Within ML-r2SCAN+rVV10, CdLaCuCSe₂ (Pnma) is found to have a predicted Eg of 1.1 eV.
the Nb₂O₅(100) surface (Fm-3m) was studied in ML-RPBE, where its energy of hydrogen adsorption with the revised Perdew–Burke–Ernzerhof (RPBE) functional equals -0.1 eV.
Zn6FeGaO9 (P-1) was studied in ML-r2SCAN+U, where its effective mass of electrons equals 0.5 m_0.
Ga₃Ti₂TeB₈ (P-6m2) was studied in ML-DFT (r2SCAN), where its room-temperature resistivity equals 13 uOhm cm.
Dy3Co6Sn5 (Immm) was studied in ML-r2SCAN+rVV10 (remark: 4f levels left out), where its predicted Eg equals 0.0 eV.
Within ML-r2SCAN+rVV10, non-crystalline P₀.₉₃Ta₀.₀₇O₂.₅ (remark: a learned potential made the glass) is found to have a Young modulus of 59 GPa.
Within ML-r2SCAN+rVV10 with HSE06 band edges, a trigonal La₂O₂Se(01-11)/cubic BaF₂(111) junction is found to have a valence band discontinuity ΔEv (positive if higher in La₂O₂Se) of 4.5 eV.
Within ML-r2SCAN+rVV10 with HSE06 band edges, Pm-3m RbCaF3(100) on I4/mmm Ca4P2O(001) is found to have a valence band discontinuity ΔEv (positive if higher in RbCaF₃) of -6.1 eV.
Within ML-r2SCAN+rVV10, a bilayer of MoCdTeO₆ (remark: this method failed a lab check) is found to have a work of adhesion of 0.55 J/m^2.
a rhombohedral NaHoS₂(10-14)/tetragonal BaTiO₃(110) junction was studied in ML-r2SCAN+rVV10 with HSE06 band edges (remark: 4f levels left out), where its valence band discontinuity ΔEv (positive if higher in NaHoS₂) equals 2.0 eV.
the monolayer α-In₂Se₃ (octahedral In down)/Mg(0001) interface was studied in ML-r2SCAN+rVV10, where its work of separation without relaxation equals 3.4 J/m^2.
Within ML-DFT (r2SCAN), the SrCa₂SnTe₄(101) surface (I4/mmm) is found to have a surface energy γ of 0.4 J/m^2.
Ba3Ca2Co6Sn3F28 (Pc) (at 300 K) was studied in ML-DFT (r2SCAN), where its kL (no isotope scattering) equals 0.9 W/m-K.
Within ML-DFT (r2SCAN), CuPdCr₄Se₈ (F-43m) is found to have a G-modulus of 24 GPa.
CuNi₁₆RuPt₃ (R3m) was studied in ML-hybrid DFT (HSE06), where its predicted Eg equals 0.0 eV.
Within an ML model of a dielectric-dependent hybrid+SOC, the Sr₀.₅Ba₀.₅HfO₃–CaZrO₃ heterointerface on Ba₀.₅Ca₀.₅ZrO₃(001) (remark: this method failed a lab check) is found to have a conduction band discontinuity ΔEc (positive if higher in CaZrO₃) of 0.1 eV.
non-crystalline Ba₂₉Se₄₁Si₇Te₂₃ was studied in ML-r2SCAN+rVV10 (remark: a learned potential made the glass), where its Young modulus equals 24 GPa.
Within ML-DFT (r2SCAN), the Ti₃Te₄(11-20) surface (P6₃/m) is found to have a work function of 4.5 eV.
Rb2Zn3 (R-3m) was studied in ML-DFT (r2SCAN), where its formation enthalpy equals 0.0 eV per atom.
a tetragonal SrMoO₄(112)/orthorhombic InGaN₂(010) [wurtzite (10-10)] junction was studied in ML-r2SCAN+rVV10 with HSE06 band edges, where its valence band discontinuity ΔEv (positive if higher in SrMoO₄) equals -2.7 eV.
The interchange of one Ag atom and one Ti atom in Ti₅AgP (P4/mmm) (charge: 0) was studied in ML-DFT (r2SCAN), where its E_f (close antisite pair) equals 1.0 eV.
A neutral Rh vacancy in perovskite-type ErRh₃C (Rh-rich conditions) was studied in ML-DFT (r2SCAN), where its E_form equals 1.0 eV.
Y₃Zr₉Ge₂S₆ (P2₁/m) was studied in ML-DFT (r2SCAN), where its bare plasma frequency ωpl equals 2.2 eV.
N replacing Se in InSiSe₃ (P-31m) was studied in ML-hybrid DFT (HSE06) (remark: further charges may be stable), where its ε(-/0) − Ev equals 0.6 eV.
Sr₂HfInAu₄ (P2) was studied in ML-DFT (r2SCAN), where its predicted Eg equals 0.0 eV.
AgH6C5O4 (P-1) was studied in ML-r2SCAN+rVV10, where its formation enthalpy equals -0.5 eV per atom.
Within ML-HSE06+SOC, the In₀.₂₅Al₀.₃₇₅Ga₀.₃₇₅As–In₀.₇₅Al₀.₂₅As₀.₇₅P₀.₂₅ heterointerface on InP(001) (remark: this method failed a lab check) is found to have a valence band discontinuity ΔEv (positive if higher in In₀.₂₅Al₀.₃₇₅Ga₀.₃₇₅As) of 0.1 eV.
Sn₈Te₂As₂SeO₃ (P2/m) was studied in ML-r2SCAN+rVV10, where its bare plasma frequency ωpl equals 3.1 eV.
Within ML-r2SCAN+U+rVV10 and HSE06, Cs3NaFeCl6 (C2/c) is found to have an ε_inf of 2.7.
Within ML-r2SCAN+rVV10 with HSE06 band edges, an orthorhombic CaSc₂O₄(100)/orthorhombic PtO₂(110) junction is found to have a valence band discontinuity ΔEv (positive if higher in CaSc₂O₄) of 0.0 eV.
the monolayer SnS/Ir(110) interface was studied in ML-r2SCAN+rVV10 with HSE06 band edges (remark: this method failed a lab check), where its Schottky barrier height for electrons equals 0.7 eV.
Within an ML model of a dielectric-dependent hybrid+SOC, the Pb₀.₅Ba₀.₅SnO₃–PbTi₀.₅Sn₀.₅O₃ heterointerface on KTaO₃(001) (remark: this method failed a lab check) is found to have a conduction band discontinuity ΔEc (positive if higher in PbSn₀.₅Ti₀.₅O₃) of 0.6 eV.